Estimated by a model fitted to DFT

estimated HSE06 run on BN (F-43m), Zr on B's site next to interstitial F (remark: shallow levels aren't counted) finished: distance of the -1/-2 level below the conduction band = 0.1 eV
surrogate HSE06 run on bixbyite In2O3, Cu interstitial adjacent to an extra N atom between lattice sites (remark: shallow levels aren't counted) finished: depth of the +4/+3 level below the CBM = 2.08 eV
surrogate HSE06 run on bixbyite Sc2O3, one Ti atom in place of a host Sc atom immediately neighbouring an interstitial K atom (remark: shallow levels aren't counted) finished: ε(+1/0) measured down from the conduction band edge = 1.13 eV
estimated HSE06 run on Si, selenium at a substitutional site paired with a vanadium interstitial (remark: shallow levels aren't counted) finished: E_CBM - E(2+/+) = 1.02 eV
estimated HSE06 run on α-Al2O3, P-on-Al substitution as a nearest neighbour of one C atom in place of a host O atom (remark: shallow levels aren't counted) finished: transition level below conduction band (-2/-4) = 0.93 eV
ML-estimated HSE06 run on HfZrO4 (Pc), substitutional Mg on the Hf site and Zn occupying one Hf site on neighbouring sites, an ordered alloy (remark: shallow levels aren't counted) finished: distance of the +1/0 level below the conduction band = 4.98 eV
estimated HSE06 run on wurtzite GaN, interstitial Ga next to interstitial N (remark: shallow levels aren't counted) finished: transition level below conduction band (+3/+2) = 2.86 eV
ML-estimated HSE06 run on β-Si3N4, complex of an Al_Si substitution and an extra, interstitial Cr atom (remark: shallow levels aren't counted) finished: 0/-1 thermodynamic level below the CBM = 1.59 eV
surrogate HSE06 run on 2H-WS2, W vacancy beside La at a W site (remark: shallow levels aren't counted) finished: transition level below conduction band (0/-1) = 0.96 eV
ML-HSE06 run on hexagonal La2O3, Cd on La's site next to interstitial La (remark: shallow levels aren't counted) finished: ε(0/-2) measured down from the conduction band edge = 0.33 eV
ML-DFT-HSE06 run on α-quartz silicon(IV) oxide (No. 154), Si vacancy neighboring the vanadium interstitial (remark: shallow levels aren't counted) finished: (2-/3-) level's depth below the conduction band minimum = 1.24 eV
ML-estimated HSE06 run on rutile SnO2, Ga atom occupying a Sn site beside Ca replacing a Sn atom (remark: shallow levels aren't counted) finished: +1/0 transition level relative to the CBM (downward) = 2.4 eV
ML-predicted HSE06 run on zinc-blende GaSb (F-43m), P atom occupying a Sb site beside substitutional Ge on the Ga sublattice (remark: shallow levels aren't counted) finished: depth of the +1/-1 level below the CBM = 0.08 eV
surrogate HSE06 run on monoclinic ZrO2 (P21/c), nearest-neighbor pair of a phosphorus atom occupying a zirconium site and chlorine in place of one oxygen atom (remark: shallow levels aren't counted) finished: CBM-referenced depth of ε(+4/+2) = 4.78 eV
ML-HSE06 run on cubic Y2O3, Mo on Y's site next to Si on O's site (remark: shallow levels aren't counted) finished: distance of the +6/+5 level below the conduction band = 4.08 eV
ML-estimated HSE06 run on molybdenite (MoS2) (P63/mmc), nearest-neighbour pair of Ti at a site normally held by Mo and W on the Mo sublattice (remark: shallow levels aren't counted) finished: -1/-2 transition level relative to the CBM (downward) = 0.78 eV